Properties predicted by machine learning for possibly hypothetical materials (not first-principles results)

Crystal, Space group, Method, Estimated band gap [eV]
monoclinic As3FeO6, P21, ML-HSE06, 3.15
monoclinic MgTe3, Cc, ML-HSE06, 0.95
Ta4NbC4, I4/m, ML-HSE06, 0.00
triclinic F6RaTi, P-1, ML-HSE06, 6.57